At the ML-DFT (r2SCAN) level, melt-quenched amorphous Te0.76B0.24O0.578N0.868 (remark: a learned potential made the glass) shows a static dielectric constant of 19.3.
At the ML-r2SCAN+rVV10 level, an orthorhombic V2MoO8(010)/trigonal SiTe2(0001) junction (remark: this method failed a lab check) shows a work of separation of 0.35 J/m².
At the ML-DFT (r2SCAN) level, LaMgRu (C2/m, no. 12) shows a plasma frequency of 2.91 eV.
At the ML-r2SCAN+rVV10 level, melt-quenched amorphous (Al2O3)0.29(SrO)0.555(MgO)0.09(TiO2)0.065 (remark: a learned potential made the glass) shows a Young's modulus of 78 GPa.
According to ML-hybrid DFT (HSE06), Ge4Se7F2 (C2, no. 5) has a predicted band gap of 2.54 eV.
At the ML-DFT (r2SCAN) level, iodine in aluminum at 650 K shows a free energy of segregation to grain boundaries of -1.78 eV.
At the ML-HSEsol level, Mg8HgCd15Se16S8 (P1, no. 1) shows a formation energy of -0.96 eV per atom.
At the ML-DFT (r2SCAN) level, the (310) facet of Ca2Cu(AsO4)2 (C2/m, no. 12) (from the bulk band edges) shows an ionization energy of 7.17 eV.
At the ML-r2SCAN+rVV10 level, a tetragonal CuInS2(110)/hexagonal Ba4Ta2O9(10-10) junction (remark: this method failed a lab check) shows a work of separation of 0.78 J/m².
At the ML-DFT (r2SCAN) level, melt-quenched amorphous Si0.35Al0.35Ta0.3O1.775N0.134 (remark: a learned potential made the glass) shows a predicted gap with tail states of 3.27 eV.
At the ML-r2SCAN on a learned potential's paths level, O diffusion via vacancies in Ca3Ga2O6 (I4/mmm, no. 139) (ion charge: -2, path: the easiest) shows a migration barrier of 0.45 eV.
According to ML-DFT (r2SCAN), InAsO3 (Pnma, no. 62) has a formation energy of -1.49 eV per atom.
At the ML-hybrid DFT (HSE06) level, Rb2Pt2S3 (C2/m, no. 12) shows a predicted band gap of 2.10 eV.
According to ML-DFT (r2SCAN), the (112) surface of AgHg2InTe4 (I-42m) has an ionization energy of 5.23 eV.
At the ML-DFT (r2SCAN) level, VSn2/β-Ga2O3(001) shows an interface energy of 0.90 J/m².
According to ML-r2SCAN+rVV10, Y2InGaS6 (C222, no. 21) has an electron effective mass of 0.61 electron masses.
At the ML-DFT (r2SCAN) level, TlTa4Sb11O32 (I-43m, no. 217) shows a hole mass of 6.0 m_e.
At the ML-r2SCAN with HSE06's shift level, melt-quenched amorphous Al0.76Si0.24O0.76N0.573 (remark: a learned potential made the glass; this method failed a lab check) shows a predicted Tauc gap of 4.75 eV.
According to ML-r2SCAN+rVV10, BaAg2PbS3 (P-1, no. 2) has a predicted band gap of 1.81 eV.
At the ML-r2SCAN with HSE06 band edges level, VPt2/GaSb(001) (remark: this method failed a lab check) shows an electron barrier of 0.46 eV.
According to ML-DFT (r2SCAN), the a-SiO2/a-HfO2 interface with Sc–Ta oxide interlayer (cation ratio 50:50, total cation dose 10.9×10¹⁴ cm⁻²) (remark: a learned potential made the glass; this method failed a lab check; the HfO2 is largely crystalline) has a threshold shift of -0.094 V.
According to ML-HSE06+SOC, MgS0.875Se0.125/MgS0.9375Se0.0625 on AlAs0.0625P0.9375(001) (remark: this method failed a lab check) has a hole barrier from the first layer into the second of 0.10 eV.
According to an ML model of a dielectric-dependent hybrid+SOC, the interface of BaxPb1−xTiO3 (x = 0.5) with BaxSr1−xTiO3 (x = 0.5) (substrate: SrZr0.25Ti0.75O3(001)) (remark: this method failed a lab check) has an electron barrier from the first layer into the second of 0.09 eV.
At the ML-DFT (r2SCAN) level, YLuCN2O2 (I4/mmm, no. 139) (temp. 300 K) shows an isotopically pure lattice thermal conductivity of 7.6 W/(m K).
At the ML-DFT (r2SCAN) level, the (010) surface of SrSiO3 (Pna21) shows an ionization energy of 5.44 eV.
According to ML-r2SCAN+U, Li15Cu9Ti8Ge4O36 (P-1, no. 2) has a bulk modulus of 116 GPa.
At the ML-r2SCAN+rVV10 level, melt-quenched amorphous (ZrO2)0.57(Al2O3)0.266(SiO2)0.165 (remark: a learned potential made the glass) shows a Young's modulus of 132 GPa.
According to ML-r2SCAN+rVV10, a cubic LaSe(100)/cubic BaSnO3(100) junction (remark: this method failed a lab check) has a work of separation of 2.51 J/m².
According to an ML model of a dielectric-dependent hybrid+SOC, the interface of β-Al1.5In0.25Ga0.25O3 with β-Al1.25In0.5Ga0.25O3 (substrate: β-AlGaO3(001)) (remark: this method failed a lab check) has a hole barrier from the first layer into the second of -0.25 eV.
At the ML-DFT (r2SCAN) level, the (20-21) facet of LuHSe (P-6m2, no. 187) shows an ionization energy of 5.07 eV.
At the ML-DFT (r2SCAN) level, Gd2MoO6 (I41/acd, no. 142) shows a formation energy of -3.12 eV per atom.
At the ML-r2SCAN+rVV10 level, LiAlO2(100) (γ-LiAlO2 structure) covered by Hf(0001) (remark: this method failed a lab check) shows a work of separation of 1.19 J/m².